For SnCl4, the room-temperature ML-estimated melting temperature is 230 K.